Approximate values: calculated results with some random noise added.

The approximate r2SCAN functional places the top of the highest hop in which the guest moves for cadmium-vacancy-assisted migration of cadmium-site copper in zincblende CdTe (#216, 2- charge state, unpaired electrons: 1) at about 1.0 eV.
Using approximate r2SCAN, we find that the top of the highest hop in which the guest moves for indium-vacancy-assisted migration of indium-site tin in bixbyite In₂O₃ (#206, 2- charge state) is about 3.09 eV.
For the top of the highest hop in which the guest moves for phosphorus-vacancy-assisted migration of phosphorus-site sulfur in zincblende GaP (#216, 2+ charge state) (remark: The guest and the vacancy have formal charges of one sign, so they may repel, and be kept together only by the definition), the approximate r2SCAN value is 1.77 eV.
Approximate r2SCAN puts the top of the highest hop in which the guest moves for niobium-vacancy-assisted migration of niobium-site germanium in bcc Nb (#229) at 0.31 eV.
The top of the highest hop in which the guest moves for oxygen-vacancy-assisted migration of oxygen-site sulfur in tetragonal SrTiO₃ (#140, 2+ charge state), according to approximate HSE06, is 0.40 eV.
For the top of the highest hop in which the guest moves for zirconium-vacancy-assisted migration of zirconium-site tin in monoclinic ZrO₂ (#14, 4- charge state), the approximate HSE06 value is 2.15 eV.
Property: top of the highest hop in which the guest moves; system: tin-vacancy-assisted migration of tin-site aluminum in rutile SnO₂ (#136, 5- charge state) (remark: The guest and the vacancy have formal charges of one sign, so they may repel, and be kept together only by the definition); approximate r2SCAN value: about 1.9 eV.
Next is rhodium-vacancy-assisted migration of rhodium-site zirconium in fcc Rh (#225), where approximate r2SCAN puts the top of the highest hop in which the guest moves at 1.2 eV.
The approximate r2SCAN number for the top of the highest hop in which the guest moves of copper-vacancy-assisted migration of copper-site tungsten in fcc Cu (#225) is 1.45 eV.
